Machine-learning estimates, not calculations

AgBr(100) on AlInAs2(001) [zincblende (100)]; ML-r2SCAN+rVV10; work of separation per unit area 0.95 J m-2
I4/mmm ZrAl3(001) on Fm-3m NaBr(100); ML-r2SCAN+rVV10 (remark: this method failed a lab check: work of separation); work of separation per unit area 0.62 J m-2
TiAl(101)/rutile-type SnO2(110) interface; ML-r2SCAN+rVV10 (remark: this method failed a lab check: a work of adhesion's change between two substrates); interface separation energy 2.87 J m-2
Th(111) on CaSe(100); ML-r2SCAN+rVV10 (remark: this method failed a lab check: work of separation); work of separation per unit area 0.76 J m-2
Nb3Si2(100) on Hf5Te4(110); ML-r2SCAN+rVV10; work of separation per unit area 2.04 J m-2
I4/mmm La2BiO2(101) on Fm-3m PbF2(111); ML-r2SCAN+rVV10 (remark: this method failed a lab check: work of separation); work of separation per unit area 1.24 J m-2
Pd2B(010) on NiSi2(110); ML-r2SCAN+rVV10; work of separation per unit area 2.31 J m-2
ScB12(111) on RbLaSe2(0001); ML-r2SCAN+rVV10 (remark: this method failed a lab check: work of separation); work of separation per unit area 0.51 J m-2
TiGe2(111) on NiAs(10-11); ML-r2SCAN+rVV10; work of separation per unit area 2 J m-2
SrAg5(11-21) on BiGaO3(100); ML-r2SCAN+rVV10 (remark: this method failed a lab check: work of separation); work of separation per unit area 1.2 J m-2
Ni3Sn4(100) on LiC(101); ML-r2SCAN+rVV10 (remark: this method failed a lab check: work of separation); work of separation per unit area 1.45 J m-2
Mo3Al2C(110) on PtSn(10-10); ML-r2SCAN+rVV10; work of separation per unit area 2.79 J m-2